orthorhombic Zr2Pt3 (space group Cmcm, orthorhombic) was studied in ML-r²SCAN, where its resistivity × MFP along the best axis equals 14.5 ×10⁻¹⁶ Ω m².
Within ML-r²SCAN, hexagonal Cr47C48P (space group P-62m, hexagonal) is found to have a resistivity × MFP along the best axis of 17.5 ×10⁻¹⁶ Ω m².
Cr3W (space group P4/mmm) was studied in ML-r²SCAN, where its resistivity × MFP along the best axis equals 20.1 ×10⁻¹⁶ Ω m².
orthorhombic La3Al7Co8Pt4 (space group Cmmm, orthorhombic) was studied in ML-r²SCAN, where its resistivity × MFP along the best axis equals 20.4 ×10⁻¹⁶ Ω m².
SrRh2Cu (space group R3m) was studied in ML-r²SCAN, where its resistivity × MFP along the best axis equals 11.9 ×10⁻¹⁶ Ω m².
Within ML-r²SCAN, orthorhombic O6RhPt5 (space group Immm, orthorhombic) is found to have a resistivity × MFP along the best axis of 13.3 ×10⁻¹⁶ Ω m².
Within ML-r²SCAN, tetragonal La2Pd4GaP3 (space group I4/mmm, tetragonal) is found to have a resistivity × MFP along the best axis of 15.7 ×10⁻¹⁶ Ω m².
Within ML-r²SCAN, tetragonal Ca2Pd (space group I4/mmm, tetragonal) is found to have a resistivity × MFP along the best axis of 23.0 ×10⁻¹⁶ Ω m².
tetragonal Nb4Co2C (space group I4/mmm, tetragonal) was studied in ML-r²SCAN, where its resistivity × MFP along the best axis equals 17.9 ×10⁻¹⁶ Ω m².
SnPtRu (space group Cmcm) was studied in ML-r²SCAN, where its resistivity × MFP along the best axis equals 10.0 ×10⁻¹⁶ Ω m².
tetragonal Sr2PtZn3V4 (space group P-4m2, tetragonal) was studied in ML-r²SCAN, where its resistivity × MFP along the best axis equals 21.7 ×10⁻¹⁶ Ω m².
Within ML-r²SCAN, tetragonal Ta5CrPd4 (space group P4/mmm, tetragonal) is found to have a resistivity × MFP along the best axis of 7.7 ×10⁻¹⁶ Ω m².
Within ML-r²SCAN, tetragonal RuPt3 (space group I4/mmm, tetragonal) is found to have a resistivity × MFP along the best axis of 5.80 ×10⁻¹⁶ Ω m².
rhombohedral Ti5MoRh6 (space group R-3m, rhombohedral) was studied in ML-r²SCAN, where its resistivity × MFP along the best axis equals 15.0 ×10⁻¹⁶ Ω m².
tetragonal NiPt4 (space group I4/m, tetragonal) was studied in ML-r²SCAN, where its resistivity × MFP along the best axis equals 7.4 ×10⁻¹⁶ Ω m².
Within ML-r²SCAN, tetragonal Y4IrZn (space group I422, tetragonal) is found to have a resistivity × MFP along the best axis of 21.7 ×10⁻¹⁶ Ω m².
orthorhombic CuAg2In8 (space group Immm, orthorhombic) was studied in ML-r²SCAN, where its resistivity × MFP along the best axis equals 10.9 ×10⁻¹⁶ Ω m².
Within ML-r²SCAN+rVV10, Sr12P5Ag2 (space group C2/m) is found to have a resistivity × MFP along the best axis of 75 ×10⁻¹⁶ Ω m².
monoclinic La2Zn11Si2NiAu (space group C2/m, monoclinic) was studied in ML-r²SCAN, where its resistivity × MFP along the best axis equals 14.9 ×10⁻¹⁶ Ω m².
La2Pd4InSn3 (space group P-4m2) was studied in ML-r²SCAN, where its resistivity × MFP along the best axis equals 12.1 ×10⁻¹⁶ Ω m².
tetragonal CaHf2W (space group P4/mmm, tetragonal) was studied in ML-r²SCAN, where its resistivity × MFP along the best axis equals 11.7 ×10⁻¹⁶ Ω m².
Within ML-r²SCAN, Al2Co3SnPt11 (space group Cm) is found to have a resistivity × MFP along the best axis of 14.3 ×10⁻¹⁶ Ω m².
Within ML-r²SCAN, tetragonal CaY2Rh2 (space group I4/mmm, tetragonal) is found to have a resistivity × MFP along the best axis of 20.2 ×10⁻¹⁶ Ω m².
Tc3Yb3C5 (space group P63/mmc) was studied in ML-r²SCAN, where its resistivity × MFP along the best axis equals 25.3 ×10⁻¹⁶ Ω m².
triclinic Na3Cu2Ga4 (space group P-1, triclinic) was studied in ML-r²SCAN, where its resistivity × MFP along the best axis equals 16.9 ×10⁻¹⁶ Ω m².
triclinic Zn2Pt4Al5 (space group P-1, triclinic) was studied in ML-r²SCAN, where its resistivity × MFP along the best axis equals 15.1 ×10⁻¹⁶ Ω m².
monoclinic Fe6RhIr (space group C2/m, monoclinic) was studied in ML-r²SCAN, where its resistivity × MFP along the best axis equals 11.9 ×10⁻¹⁶ Ω m².
Within ML-r²SCAN, Zr2RuAl3 (space group P63/mmc) is found to have a resistivity × MFP along the best axis of 13.6 ×10⁻¹⁶ Ω m².
orthorhombic Lu3Ru5 (space group Cmcm, orthorhombic) was studied in ML-r²SCAN, where its resistivity × MFP along the best axis equals 13.9 ×10⁻¹⁶ Ω m².
Within ML-r²SCAN, hexagonal Sr2MgTiAl2Si3 (space group P6_3/mmc, hexagonal) is found to have a resistivity × MFP along the best axis of 24.0 ×10⁻¹⁶ Ω m².
Within ML-r²SCAN, tetragonal Sr2Al2Ga6Ag (space group P4/mmm, tetragonal) is found to have a resistivity × MFP along the best axis of 12.9 ×10⁻¹⁶ Ω m².
Within ML-r²SCAN, monoclinic Pr4Mg7Si6 (space group C2/m, monoclinic) is found to have a resistivity × MFP along the best axis of 28.9 ×10⁻¹⁶ Ω m².